Estimated by a model fitted to DFT

We ran ML-estimated r2SCAN+rVV10 on ZrPtGe(001) (Pnma) deposited on TaGe2(10-10) (P6222) and found that its work of separation (WoS) is 2.93 J/m2.

When P-3m1 PdTe2(0001) on R-3m PtCoO2(0001) is calculated with ML-estimated r2SCAN+rVV10, the work of separation (WoS) is 3.4 J/m2.

When TiB(101) (Pnma) deposited on Zr2InN(0001) (P63/mmc) is calculated with ML-estimated r2SCAN+rVV10, the work of separation (WoS) is 4.21 J/m2.

When TbMg(111) (Pm-3m) deposited on FePt(001) (P4/mmm) is calculated with ML-estimated r2SCAN+rVV10, the work of separation (WoS) is 3.63 J/m2.

When GaSb(110) (F-43m) deposited on Li3NbO4(110) (I-43m) is calculated with ML-estimated r2SCAN+rVV10, the work of separation (WoS) is 0.47 J/m2.

We ran ML-estimated r2SCAN+rVV10 on Ru5Si3(110) (Pbam) deposited on Sr2Nb2O7(010) (Cmc21) (remark: this method failed a lab check: work of separation) and found that its work of separation (WoS) is 1.41 J/m2.

When P63/mmc InSe(0001) on P-3m1 SrMg2Sb2(0001) is calculated with ML-estimated r2SCAN+rVV10, the work of separation (WoS) is 0.32 J/m2.

When NbN(100) (Fm-3m) deposited on SmRh(100) (Pm-3m) is calculated with ML-estimated r2SCAN+rVV10, the work of separation (WoS) is 2.88 J/m2.

When Pm-3n Nb3Pt(111) on P4/mmm MnPd(110) is calculated with ML-estimated r2SCAN+rVV10, the work of separation (WoS) is 3.59 J/m2.

We ran ML-estimated r2SCAN+rVV10 on Ru(0001) (P63/mmc) deposited on Ni2Si(100) (Pnma) and found that its work of separation (WoS) is 4.4 J/m2.

When Pm-3m HoRh(111) on Fm-3m PbF2(111) is calculated with ML-estimated r2SCAN+rVV10 (remark: this method failed a lab check: work of separation), the work of separation (WoS) is 1.73 J/m2.

We ran ML-estimated r2SCAN+rVV10 on P-6m2 MoP(10-10) on P21/m HfSe3(001) (remark: this method failed a lab check: work of separation) and found that its work of separation (WoS) is 0.47 J/m2.